1. junction between GaAs and Ga0.9375In0.0625As grown on GaAs(001): ML-HSE06 with spin–orbit coupling (remark: this method failed a lab check) CBO (In0.0625Ga0.9375As relative to GaAs) -0.1 eV
2. In0.3125Ga0.6875As0.4375P0.5625/In0.25Ga0.75As on InAs0.625P0.375(110): ML-HSE06 with spin–orbit coupling (remark: this method failed a lab check) CBO (In0.25Ga0.75As relative to In0.3125Ga0.6875As0.4375P0.5625) -0.2 eV